Estimates for ideal, clean interfaces

compound; functional; work of separation [J/m²]
tetragonal ZnSnP2(110) on orthorhombic SrHfO3(001); ML-estimated r2SCAN+rVV10; 1.28